Estimated by a model fitted to DFT

| Crystal | Theory | Remark | Result |
|---|---|---|---|
| cubic ThN(100) with a hcp Er(10-10) overlayer | ML-estimated r²SCAN+rVV10 | - | work of interfacial separation 2.29 J/m^2 |
| monoclinic BiSe2(100) with a tetragonal Sn(100) overlayer | ML-estimated r²SCAN+rVV10 | this method failed a lab check: work of separation | work of interfacial separation 0.81 J/m^2 |
| tetragonal Nb5Ge3(110) with a cubic DyH2(110) overlayer | ML-estimated r²SCAN+rVV10 | - | work of interfacial separation 2.33 J/m^2 |
| fluorite-type HgF2(111) with a tetragonal PaAs2(001) overlayer | ML-estimated r²SCAN+rVV10 | this method failed a lab check: work of separation | work of interfacial separation 2.61 J/m^2 |
| Au(001) deposited on WO2(111) | ML-estimated r²SCAN+rVV10 | this method has passed no lab check, and failed one on pairs that react | work of separation (WoS) 1.58 J/m^2 |
| hexagonal Sr(0001) with a hexagonal NbN(10-10) overlayer | ML-estimated r²SCAN+rVV10 | - | work of interfacial separation 2.16 J/m^2 |
| monoclinic ScTaO4(010) with an orthorhombic ScGe2(010) overlayer | ML-estimated r²SCAN+rVV10 | this method failed a lab check: work of separation | work of interfacial separation 1.09 J/m^2 |
| cubic SrTl(110) with a trigonal Zr5Te6(10-11) overlayer | ML-estimated r²SCAN+rVV10 | - | work of interfacial separation 0.82 J/m^2 |
| fluorite ThO2(111) with a tetragonal BaS3(101) overlayer | ML-estimated r²SCAN+rVV10 | - | work of interfacial separation 0.56 J/m^2 |
| AlB2-type YbSi2(10-11) with a cubic TiW(110) [bcc (110)] overlayer | ML-estimated r²SCAN+rVV10 | - | work of interfacial separation 3.13 J/m^2 |
| cubic Ni3Ge(110) with a tetragonal V3B2(110) overlayer | ML-estimated r²SCAN+rVV10 | - | work of interfacial separation 5.48 J/m^2 |
| P63/mmc Er(10-10) on Cmcm CrB(010) | ML-estimated r²SCAN+rVV10 | - | work of interfacial separation 3.98 J/m^2 |
| Pm-3m SrHg(100) on I4/mmm NbGa3(112) | ML-estimated r²SCAN+rVV10 | - | work of interfacial separation 1.82 J/m^2 |
| hexagonal ScB2(11-20) with an orthorhombic W2C(010) overlayer | ML-estimated r²SCAN+rVV10 | - | work of interfacial separation 4.82 J/m^2 |
| monoclinic CuAl(001) with an orthorhombic Pd3Te2(010) overlayer | ML-estimated r²SCAN+rVV10 | - | work of interfacial separation 2.52 J/m^2 |
| hexagonal MoS2(0001) with a rhombohedral GeTe(11-20) overlayer | ML-estimated r²SCAN+rVV10 | - | work of interfacial separation 0.32 J/m^2 |
| Cmcm AgCuS(010) on F-43m AlP(110) | ML-estimated r²SCAN+rVV10 | - | work of interfacial separation 1.18 J/m^2 |
| TiAl(101) deposited on LiYF4(112) | ML-estimated r²SCAN+rVV10 | this method failed a lab check: a work of adhesion's change between two substrates | work of separation (WoS) 0.65 J/m^2 |
| tetragonal MnIr(112) with a fluorite-type NiSi2(111) overlayer | ML-estimated r²SCAN+rVV10 | - | work of interfacial separation 3.64 J/m^2 |
| Fm-3m Al(110) on Pcca BiGaO3(001) | ML-estimated r²SCAN+rVV10 | this method failed a lab check: work of separation | work of interfacial separation 1.27 J/m^2 |
| Au(001) deposited on MgB-terminated MgB2(10−14) | ML-estimated r²SCAN+rVV10 | this method has passed no lab check, and failed one on pairs that react | work of separation (WoS) 2.65 J/m^2 |
| Fm-3m HgF2(110) on R-3m Sr2NBr(10-14) | ML-estimated r²SCAN+rVV10 | - | work of interfacial separation 1.95 J/m^2 |
| Pt3Sn(111) deposited on LaInO3(010) | ML-estimated r²SCAN+rVV10 | this method failed a lab check: a work of adhesion's change between two substrates | work of separation (WoS) 1.95 J/m^2 |
| cubic Ir(100) with a hexagonal Mg(10-10) overlayer | ML-estimated r²SCAN+rVV10 | - | work of interfacial separation 4.51 J/m^2 |